Machine-learning estimates for real and hypothetical materials (not first-principles results).

GdTeZn (Cmmm) by ML-r2SCAN -> isochoric specific heat at 298 K 0.207 J/(g K)
Ga2Se5 (I4/m) by ML-r2SCAN+rVV10 -> isochoric specific heat at 298 K 0.309 J/(g K)
PbSO3 (P21/m) by ML-r2SCAN -> isochoric specific heat at 298 K 0.325 J/(g K)
KLiSn₂Te₃ (P4/nmm) by ML-r2SCAN+rVV10 -> isochoric specific heat at 298 K 0.251 J/(g K)